Surrogate-model predictions for known or invented materials (not simulated directly):

MgO in Fm-3m, interstitial H / an ML model of the study of a defect (r²SCAN, against HSE06's band edges, with one trapped carrier's self-interaction removed) (remark: further charges may be stable) / defect formation energy for a midgap Fermi level, minimized over the allowed atomic chemical potentials 2.63 eV
Ho on GaN(0001) / ML-r²SCAN with HSE06 band edges (remark: this method failed a lab check; 4f levels left out) / n-type Schottky barrier height 1.10 eV
ZrSi2(010)/InTaO4(110) contact / ML-r²SCAN+rVV10 with HSE06 band edges (remark: this method failed a lab check) / n-type Schottky barrier height 1.17 eV
non-crystalline La-Y-Sr-O-N (cation ratio La:Y:Sr = 46:34:20, N/(N+O) = 0.39) / ML-r2SCAN (remark: a learned potential made the glass) / static k value 23.2